Calculated results with some random noise added

GaInO₄Zn (P2/m, No. 10), Sn-Si pair (Sn_Ga–Si_Ga), alloy in an ordered configuration by approximate HSE06 hybrid DFT -> pair binding energy for p-type limit, E_F = E_v (energy released on pairing) -0.19 eV
zinc-blende ZnS (F-43m), Ag on Zn's site next to interstitial H by approximate HSE06 hybrid DFT -> pair binding energy for Ag_Zn[0] + Hᵢ[+1] ⇌ (Ag_Zn–Hᵢ)[+1] (energy released on pairing) 0.46 eV
m-HfO₂, Ta-Si pair (Ta_Hf–Si_Hf) by approximate HSE06 hybrid DFT (remark: some electrons of Si_Hf–Ta_Hf(-3) may be the host's own; some electrons of Si_Hf(-2) may be the host's own) -> pair binding energy for Si_Hf[−2] + Ta_Hf[−1] ⇌ (Si_Hf–Ta_Hf)[−3] (energy released on pairing) -0.14 eV
alpha-Al₂O₃, Cu-C pair (Cuᵢ–C_O) by approximate HSE06 hybrid DFT (remark: a level of C_O–Cu_i may be missing) -> pair binding energy for C_O[0] + Cuᵢ[+1] ⇌ (C_O–Cuᵢ)[+1] (energy released on pairing) 2 eV
4H-CSi, vacancy-O pair (Vac_C–O_C) by approximate HSE06 hybrid DFT -> pair binding energy for O_C[0] + Vac_C[−1] ⇌ (O_C–Vac_C)[−1] (energy released on pairing) 2.55 eV
wurtzite OZn, Si-Ga pair (Si_Zn–Ga_Zn) by approximate HSE06 hybrid DFT -> pair binding energy for Ga_Zn[+1] + Si_Zn[+2] ⇌ (Ga_Zn–Si_Zn)[+3] (energy released on pairing) -1.21 eV
tetragonal O₃SrTi, vacancy-vacancy pair (Vac_Sr–Vac_O) by approximate HSE06 hybrid DFT (remark: sensitive to the host's soft mode; the perfect host can distort, which the reference lacks; the host may rearrange around v_O–v_Sr(+2); the host may rearrange around v_Sr(0)) -> pair binding energy for Vac_O[+2] + Vac_Sr[0] ⇌ (Vac_O–Vac_Sr)[+2] (energy released on pairing) 0.27 eV
diamond cubic Si, O-Pt pair (Oᵢ–Pt_Si) by approximate HSE06 hybrid DFT -> pair binding energy for neutral defects (energy released on pairing) 0.34 eV
α-quartz SiO2 (P3221), Ga on Si's site next to Mg on Si's site by approximate HSE06 hybrid DFT (remark: Ga_Si–Mg_Si(-3) may not be converged) -> pair binding energy for Ga_Si[−1] + Mg_Si[−2] ⇌ (Ga_Si–Mg_Si)[−3] (energy released on pairing) -1.88 eV
diamond (C), Sn-N pair (Sn_C–N_C) by approximate HSE06 hybrid DFT -> pair binding energy for E_F = E_v + E_g/2 (energy released on pairing) 1.82 eV
rutile O₂Sn, In-In pair (In_Sn–In_Sn) by approximate HSE06 hybrid DFT -> pair binding energy for In_Sn[−1] + In_Sn[−1] ⇌ (In_Sn–In_Sn)[−2] (energy released on pairing) -0.04 eV
monoclinic ZrO2 (P21/c), Mg on Zr's site next to Sr on Zr's site by approximate HSE06 hybrid DFT -> pair binding energy for E_F = E_v + E_g/2 (energy released on pairing) -0.49 eV
hexagonal BN, N-B pair (N_B–B_N) by approximate HSE06 hybrid DFT -> pair binding energy for neutral defects (energy released on pairing) 6.86 eV
bromellite (BeO), vacancy-Li pair (Vac_Be–Li_Be) by approximate HSE06 hybrid DFT (remark: Li_Be–v_Be(+2) can rearrange into a lower defect; the host may rearrange around Li_Be–v_Be(+2); Li_Be–v_Be can rearrange into a lower defect) -> pair binding energy for Li_Be[+1] + Vac_Be[+1] ⇌ (Li_Be–Vac_Be)[+2] (energy released on pairing) 1.05 eV
wurtzite GaN (P6₃mc, No. 186), P-Mn pair (P_N–Mn_Ga) by approximate HSE06 hybrid DFT -> pair binding energy for Mn_Ga[0] + P_N[0] ⇌ (Mn_Ga–P_N)[0] (energy released on pairing) 0.86 eV
zinc-blende SeZn (F4̄3m, No. 216), In-Al pair (In_Zn–Al_Zn) by approximate HSE06 hybrid DFT -> pair binding energy for neutral defects (energy released on pairing) 0.37 eV
cubic GaSb, vacancy-Te pair (Vac_Sb–Te_Sb) by approximate HSE06 hybrid DFT (remark: the host may rearrange around Te_Sb–v_Sb(+2); Te_Sb–v_Sb can rearrange into a lower defect; v_Sb can rearrange into a lower defect) -> pair binding energy for p-type limit, E_F = E_v (energy released on pairing) 0.12 eV
beta-N₄Si₃, Si-Hf pair (Si_N–Hf_Si) by approximate HSE06 hybrid DFT -> pair binding energy for neutral defects (energy released on pairing) 0.56 eV
ordered Hf₀.₅Zr₀.₅O₂ (Pc, No. 7), La-F pair (La_Zr–F_O), alloy in an ordered configuration by approximate HSE06 hybrid DFT -> pair binding energy for neutral defects (energy released on pairing) 4.44 eV
diamond-cubic Ge (Fd-3m), Ga on Ge's site next to In on Ge's site by approximate HSE06 hybrid DFT -> pair binding energy for neutral defects (energy released on pairing) 0.13 eV
w-AlN, N-H pair (Nᵢ–Hᵢ) by approximate HSE06 hybrid DFT -> pair binding energy for Hᵢ[+1] + Nᵢ[+1] ⇌ (Hᵢ–Nᵢ)[+2] (energy released on pairing) -0.06 eV
beta-Ga₂O₃, Zr-F pair (Zr_Ga–F_O) by approximate HSE06 hybrid DFT -> pair binding energy for neutral defects (energy released on pairing) -0.57 eV
2H-MoS₂, H-H pair (Hᵢ–Hᵢ) by approximate HSE06 hybrid DFT -> pair binding energy for Hᵢ[0] + Hᵢ[0] ⇌ (Hᵢ–Hᵢ)[0] (energy released on pairing) 2.73 eV
ZB AsGa, N-In pair (N_As–In_Ga) by approximate HSE06 hybrid DFT -> pair binding energy for neutral defects (energy released on pairing) 0.56 eV